Estimates, from a fitted model

For each compound: ML-estimated formation enthalpy [eV/atom]; ML-estimated thermal conductivity k [W/(m K)]; ML-estimated Debye temperature [K]; ML-estimated Young's modulus [GPa]; ML-estimated bulk modulus [GPa]
calcium nitride CaN: -0.8, 5.4, 460, 100, 65
Mg-Cr compound Mg2Cr3: 0.09, 10.2, 430, 110, 84
EuH3S3: -0.9, 2.12, 250, 37, 27.2
nickel titanium telluride Ni2TiTe: -0.51, 9.8, 240, 100, 132
manganese zirconium nitride Mn3.9Zr0.1N0.8: -0.22, 10.0, 460, 220, 143
I2O7: -0.14, 5.6, 270, 58, 28.2
Re-Pd compound RePd3: 0.00, 46.1, 350, 270, 233
Eu3FO4: -3.6, 3.56, 350, 150, 136
potassium aluminum bromide KAlBr4: -1.7, 0.58, 130, 13, 10.1
Ga-Mg compound GaMg3 (Pm-3m, #221): -0.12, 62, 340, 58, 43.5
gallium cobalt sulfide Ga2CoS4: -0.8, 4.81, 290, 63, 43.4
N0.05P0.95: -0.01, 8.9, 320, 48, 25.9
niobium phosphide Nb3P4: -0.9, 9.9, 490, 230, 149
GeMnO4: -1.9, 11.3, 630, 240, 149
ruthenium germanide Ru5Ge3: -0.20, 5.1, 350, 230, 227
potassium sodium iron bromide K2NaFeBr6: -1.5, 0.91, 160, 20, 17.6
zirconium titanium oxide ZrTi2O6: -3.4, 3.50, 620, 230, 173
Ca-Pb compound Ca4Pb3: -0.61, 4.68, 190, 47, 36.1
strontium tantalum nitride SrTaN2 (R-3m, #166): -1.5, 13.3, 470, 320, 191
lithium oxide Li3O4 (P2_1/c, #14): -1.4, 3.12, 610, 80, 55
Ti2Co3: -0.35, 10.4, 410, 180, 183
Li-Pd compound LiPd3: -0.27, 54, 280, 120, 142
F3N: -0.56, 2.02, 140, 7.2, 3.77
Zr-Ti compound ZrTi2: -0.04, 16.3, 300, 100, 98
manganese aluminum boride Mn2AlB: -0.33, 17.1, 600, 250, 145
F10FeRb2Sb: -2.7, 1.26, 250, 36, 26.6
chromium carbide CrC11: 0.11, 47.9, 860, 290, 146
Mg(AlF4)2: -3.9, 7.6, 620, 140, 91
zinc germanide Zn2Ge: -0.04, 21.4, 320, 90, 71
K3Sn2P3Cl2O7: -2.0, 1.28, 260, 35, 22.8
cerium nitride Ce3N4: -1.6, 4.56, 370, 170, 132
Zn(GdO2)2: -3.2, 3.53, 370, 140, 124